Task: estimate the ML-DFT-r2SCAN result for C and Mg on each other's sites in MgCN2 (Pna21) (charge: 0).
Answer: antisite pair formation energy (nearby sites) 5.4 eV

Q: What does ML-HSE06 + SOC give for In0.1875Ga0.8125As/In0.75Al0.25P on InAs0.9375Sb0.0625(001) (remark: this method failed a lab check)?
A: The VBM of the first layer relative to the second layer is 0.5 eV.

Task: estimate the ML-r2SCAN+U result for CrSeO₄ (Pmn2₁, #31).
Answer: m_h* 4 m₀

Task: estimate the ML-DFT-r2SCAN result for LaSi2 (P6/mmm).
Answer: ħω_p 6.1 eV

Task: estimate the ML-DFT-r2SCAN result for the interface between RhGa and InAlAs₂(001).
Answer: interface energy E_int 0.9 J m-2

Q: What does ML-r2SCAN with HSE06 band edges give for the interface between Re and diamond(100) (remark: this method failed a lab check)?
A: The electron injection barrier is 4.3 eV.

Task: estimate the ML-r2SCAN with HSE06 band edges result for a substitutional Te impurity at the N site in Ge₂N₃H (P6₃/m, #176) (remark: further charges may be stable).
Answer: (1+/0) defect level above the top of the valence band 3.1 eV

Q: What does ML-DFT-r2SCAN give for Pd2SbTe (P-6m2)?
A: The modulus of rigidity is 28 GPa.

Q: What does ML-r2SCAN with HSE06 band edges give for the interface between VRh and SiGe(110) (remark: this method failed a lab check)?
A: The electron injection barrier is 0.7 eV.

Q: What does ML-r2SCAN+rVV10 with HSE06 band edges give for CuAu(101) deposited on Li₂O(111)?
A: The electron injection barrier is 5.2 eV.

Task: estimate the ML-DFT-HSE06 result for the (100) surface of C16H22N4NiO10S2 (P-1) (from the bulk band edges).
Answer: ionization potential (IP) 6.3 eV

Q: What does ML-HSE06 + SOC give for the GaAs/Al₀.₁₈₇₅Ga₀.₈₁₂₅As heterojunction, (110) orientation, at the in-plane lattice constant of InP (remark: this method failed a lab check)?
A: The VBM of the first layer relative to the second layer is 0.1 eV.

Q: What does ML-DFT-PBEsol give for SrTa₄B₄Pt₂Rh₄ (P4₂/n, #86)?
A: The predicted band gap E_g is 0.0 eV.

Task: estimate the ML-DFT-r2SCAN result for the (001) InMgSiN₃ surface (P2₁, #4).
Answer: ionization potential (IP) 5.0 eV

Q: What does ML-DFT-r2SCAN give for Ni₈PdTi₂ (C2/m, #12)?
A: The ħω_p is 2.7 eV.

Task: estimate the ML-DFT-r2SCAN result for the (012) surface of K2BeSiO4 (Pca21).
Answer: surface energy per unit area 0.6 J m-2

Q: What does ML-r2SCAN+D3 give for amorphous Cu18Ge4Se34Te44 (remark: a learned potential made the glass)?
A: The E_form is -0.1 eV atom⁻¹.

Q: What does ML-r2SCAN with hybrid band edges give for the interface between Hf₀.₆Ti₀.₄O₂ and monolayer WS₂ (remark: a learned potential made the glass; this method failed a lab check)?
A: The conduction-band offset ΔE_c (insulator relative to the semiconductor) is 0.9 eV.

Q: What does ML-DFT-r2SCAN give for CaGa2PdRu4Rh6 (P4/nmm)?
A: The predicted band gap E_g is 0.0 eV.

Task: estimate the ML-r2SCAN with hybrid band edges result for the interface between Nb₂Ti₂O₉ and Si₃Ge (remark: a learned potential made the glass; this method failed a lab check).
Answer: conduction-band offset ΔE_c (insulator relative to the semiconductor) 0.3 eV

Task: estimate the ML-DFT-r2SCAN result for Y₅Se₆S₂ (P4₃32, #212).
Answer: formation enthalpy -2.1 eV atom⁻¹

Task: estimate the ML-r2SCAN with HSE06 band edges result for a native P interstitial in Al₂Mg₃P₄ (C2/c, #15) (remark: further charges may be stable).
Answer: (1+/0) defect level above the top of the valence band 0.8 eV

Q: What does ML-DFT-r2SCAN give for the (100) C₁₂H₁₃BN₈ surface (P2₁, #4)?
A: The surface energy per unit area is 0.1 J m-2.

Q: What does ML-r2SCAN with HSE06 band edges give for the interface between Ga and ZnO(0001̄) (remark: this method failed a lab check)?
A: The electron injection barrier is -0.3 eV.

Q: What does ML-DFT-r2SCAN give for MoInPbKO₆ (R3, #146)?
A: The predicted band gap E_g is 2.5 eV.

Q: What does ML-DFT-r2SCAN give for the (112) TaRuO₄ surface (I4₁md, #109)?
A: The surface energy per unit area is 1.6 J m-2.

Task: estimate the ML-DFT-r2SCAN result for the (111) V₃Ge surface (Pm3̄n, #223).
Answer: WF 4.0 eV

Task: estimate the ML-DFT-r2SCAN result for Sc3Co4NiIr3 (Amm2).
Answer: bulk modulus B 177 GPa

Task: estimate the ML-DFT-r2SCAN result for MgCd₂S₃ (P3m1, #156).
Answer: modulus of rigidity 18 GPa

Task: estimate the ML-r2SCAN+rVV10 result for HgAl₂Mg₂Se₆ (P1̄, #2) (at 300 K).
Answer: phonon thermal conductivity of the isotopically pure crystal 1.1 W m-1 K-1

Task: estimate the ML-DFT-r2SCAN result for La₂GeTaN₅ (Cmc2₁, #36) (at 300 K).
Answer: phonon thermal conductivity of the isotopically pure crystal 4 W m-1 K-1

Q: What does ML-HSE06 + SOC give for In0.375Al0.625Sb/InSb on In0.82Al0.18As(001) (remark: this method failed a lab check)?
A: The CBM of the second layer relative to the first layer is -0.5 eV.